Estimates, from a fitted model

ML-estimated characteristic Debye temperature [K]:
Ni3Se1.98I0.02 = 330
CeMo2Ge2As = 330
Nd4S3O15 = 420
HoH6Rh3 = 350
La2P3 = 320
Na1.78Al0.98Ge0.22Ga0.014 = 300
Ni3Al9Tb = 540
In2LiNi = 270
YbB = 280
Ni2Pt3B = 280
V2NdGe4 = 360
Pd4ZrEr = 270
SrIn0.7Ga0.3Ge = 230
MoAl2Pr2O9 = 470
Cu2CaP2 (I4/mmm) = 360
Tm2BaO4 = 380
Hg2GaNaTe4 = 130
Au0.7Ti0.3 = 230
Ir4Eu3Si4 = 240
BiHf2C = 260
FeCsI3 = 110
InMg2P = 290
Cu6Ca2As5 (I4/mmm) = 240
K8TiAs4 = 190
Bi2Cu2LaSe2O4 = 230
Ni2ZnGe (Fm-3m) = 290
Ti5S6 = 490
NbBVReMo = 450
MgLa6O15 = 390
YAgCu4 = 290
CeRh5 = 320
Ga4RhLaGe2 (P4/mmm) = 290